Estimated by a model fitted to DFT

compound	symmetry	case	theory	remark	result
4H-SiC	-	1NN complex of a single C vacancy with the Fe interstitial	estimated HSE06	shallow levels aren't counted	energy of the 0/-1 transition above the valence band top 2.45 eV
α-BeO	-	single I atom replacing O paired with one La atom in place of a host Be atom at nearest-neighbour distance	ML-predicted HSE06	shallow levels aren't counted	-1/-2 thermodynamic level (from VBM) 8.75 eV
zinc-blende ZnS	-	As on Zn's site next to Ga on Zn's site	surrogate HSE06	shallow levels aren't counted	(+2/0) level measured from the valence band maximum 1.74 eV
HfSiO4	I41/amd	La on the Hf site paired with a missing Hf atom	ML-HSE06	shallow levels aren't counted	thermodynamic +1/0 level above the valence band 0.73 eV
2H-WSe2	P63/mmc	In on W's site next to Ta on W's site	ML-HSE06	shallow levels aren't counted	-1/-2 level, VBM-referenced 0.69 eV
zinc-blende SiGe	-	extra, interstitial Si atom beside an extra, interstitial Fe atom, an ordered alloy	ML-predicted HSE06	shallow levels aren't counted	transition level above valence band (+2/+1) 0.31 eV
anatase TiO2	-	Cl_O-Zn_Ti pair	ML-predicted HSE06	shallow levels aren't counted	thermodynamic charge transition level (+6/+3) from the valence band 0.85 eV
α-quartz SiO2	-	Nb_Si-Te_O complex	ML-estimated HSE06	shallow levels aren't counted	+1/0 charge-state transition energy above the VBM 4.51 eV
rhombohedral LaAlO3	-	1NN complex of an empty La lattice site with Mo at a site normally held by La	surrogate HSE06	shallow levels aren't counted	thermodynamic charge transition level (+1/0) from the valence band 0.46 eV
α-GaN	-	W on Ga's site next to Zn on Ga's site	ML-HSE06	shallow levels aren't counted	transition level above valence band (+1/0) 2.36 eV
2H-MoS2	P63/mmc	Ag on Mo's site next to interstitial S	estimated HSE06	shallow levels aren't counted	transition level above valence band (-1/-2) 1.4 eV
zinc-blende GaAs	F-43m	As on Ga's site next to interstitial Cl	ML-HSE06	shallow levels aren't counted	thermodynamic charge transition level (+1/0) from the valence band 0.9 eV
C	Fd-3m	Ti_C-Cl_i complex	estimated HSE06	shallow levels aren't counted	transition level above valence band (0/-1) 4.04 eV
diamond cubic Si	Fd-3m	nearest-neighbor pair of a silicon atom at an interstitial site and interstitial iron	surrogate HSE06	shallow levels aren't counted	+2/+1 charge-state transition energy above the VBM 0.15 eV
fluorite CeO2	-	complex of fluorine at an oxygen site and a chromium atom at an interstitial site	ML-HSE06	shallow levels aren't counted	+1/0 level, VBM-referenced 3.23 eV
wurtzite AlN	-	chlorine atom occupying a nitrogen site beside a Ca_Al substitution	estimated HSE06	shallow levels aren't counted	thermodynamic charge transition level (+2/+1) from the valence band 0.21 eV